Estimates from a network trained on simulations for materials that may not exist (not simulated directly):

Task: estimate the ML-r2SCAN with hybrid band edges result for Al₀.₅Ti₀.₅O₁.₅N₀.₁₇ on top of ML MoS₂ (remark: a learned potential made the glass; this method failed a lab check).
Answer: electron barrier height 0.9 eV

Task: estimate the ML-r2SCAN with hybrid band edges result for B₀.₆Ba₀.₄O₁.₁₁N₀.₁₂ on top of GaN (remark: a learned potential made the glass; this method failed a lab check).
Answer: electron barrier height 2.3 eV

Q: What does ML-r2SCAN with hybrid band edges give for amorphous Zr0.7La0.3Se1.85 on GaN (remark: a learned potential made the glass; this method failed a lab check)?
A: The electron barrier height is 0.8 eV.

Q: What does ML-r2SCAN with hybrid band edges give for ZrₓTi₁₋ₓO₂ (x = 0.9) on top of SiGe₃ (remark: a learned potential made the glass; this method failed a lab check)?
A: The electron barrier height is 1.6 eV.

Task: estimate the ML-r2SCAN with hybrid band edges result for amorphous Ti0.6Hf0.4O2 on monolayer MoS2 (remark: a learned potential made the glass; this method failed a lab check).
Answer: electron barrier height 0.9 eV

Task: estimate the ML-r2SCAN with hybrid band edges result for Be₀.₆N₀.₄O₁.₆ on top of GaN (remark: a learned potential made the glass; this method failed a lab check).
Answer: electron barrier height 2.6 eV

Task: estimate the ML-r2SCAN with hybrid band edges result for Tb₀.₅Hf₀.₅O₁.₅N₀.₁₇ on top of GaN (remark: a learned potential made the glass; this method failed a lab check; 4f levels left out).
Answer: electron barrier height 1.6 eV

Q: What does ML-r2SCAN with hybrid band edges give for Zn₀.₇Sn₀.₃O₀.₇₉Si₀.₃₄ on top of GaN (remark: a learned potential made the glass; this method failed a lab check)?
A: The electron barrier height is 0.3 eV.